Estimated by a model fitted to DFT

With ML-estimated r2SCAN+rVV10, we obtain for Ta2C(0001) [P-3m1] deposited on MgCl2(0001) [P-3m1] (remark: this method failed a lab check: work of separation) a work of separation of 0.2 J/m². With ML-estimated r2SCAN+rVV10, we obtain for Co2MnSi(111) [Fm-3m] deposited on YGe3(010) [Cmcm] a work of separation of 3.88 J/m². With ML-estimated r2SCAN+rVV10, we obtain for Pt(001) on TaN-ended TaN(10−11) (tungsten carbide structure) (remark: this method has passed no lab check, and failed one on pairs that react) a work of separation of 4.06 J/m². Calculations on Au(110) [Fm-3m] deposited on PdGa(100) [P213] with ML-estimated r2SCAN+rVV10 yield a work of separation of 2.36 J/m².